{"formula": "InxAl1−xN (x = 0.125)/MgxZn1−xO (x = 0.0625) interface, coherently strained to (10−10)-oriented ZnO", "xc": "ML-HSE06 + spin-orbit coupling", "remark": "this method failed a lab check", "valence band offset ΔEv (positive if lower in Mg0.0625Zn0.9375O) [eV]": -0.4}
{"formula": "In0.5Ga0.5As0.5625P0.4375/In0.875Ga0.125As0.1875P0.8125 interface, coherently strained to (001)-oriented GaAs", "xc": "ML-HSE06 + spin-orbit coupling", "remark": "this method failed a lab check", "valence band offset ΔEv (positive if lower in In0.875Ga0.125As0.1875P0.8125) [eV]": 0.1}
{"formula": "Al0.75Ga0.25As0.375P0.4375Sb0.1875/In0.1875Al0.375Ga0.4375As0.75Sb0.25 interface, coherently strained to (001)-oriented Si0.8125Ge0.1875", "xc": "ML-HSE06 + spin-orbit coupling", "remark": "this method failed a lab check", "valence band offset ΔEv (positive if lower in In0.1875Al0.375Ga0.4375As0.75Sb0.25) [eV]": -0.5}
{"formula": "In0.4375Ga0.5625As/In0.5625Ga0.4375As0.0625P0.9375 on In0.25Al0.75As(001)", "xc": "ML-HSE06 + spin-orbit coupling", "remark": "this method failed a lab check", "valence band offset ΔEv (positive if lower in In0.5625Ga0.4375As0.0625P0.9375) [eV]": 0.4}
{"formula": "AlxGa1−xAs (x = 0.1875)/AlP interface, coherently strained to (001)-oriented GaAs0.875Sb0.125", "xc": "ML-HSE06 + spin-orbit coupling", "remark": "this method failed a lab check", "valence band offset ΔEv (positive if lower in AlP) [eV]": 0.8}
{"formula": "GaAs1−xSbx (x = 0.875)/AlAs1−xSbx (x = 0.375) interface, coherently strained to (001)-oriented In0.875Ga0.125As", "xc": "ML-HSE06 + spin-orbit coupling", "remark": "this method failed a lab check", "valence band offset ΔEv (positive if lower in AlAs0.625Sb0.375) [eV]": 0.6}
{"formula": "InxGa1−xAs (x = 0.6875)/InAs1−xSbx (x = 0.0625) interface, coherently strained to (001)-oriented InP", "xc": "ML-HSE06 + spin-orbit coupling", "remark": "this method failed a lab check", "valence band offset ΔEv (positive if lower in InAs0.9375Sb0.0625) [eV]": -0.2}
{"formula": "HgxZn1−xS (x = 0.375)/Si1−xGex (x = 0.53125) interface, coherently strained to (001)-oriented GaAs", "xc": "ML-HSE06 + spin-orbit coupling", "remark": "this method failed a lab check", "valence band offset ΔEv (positive if lower in Si0.46875Ge0.53125) [eV]": -1.2}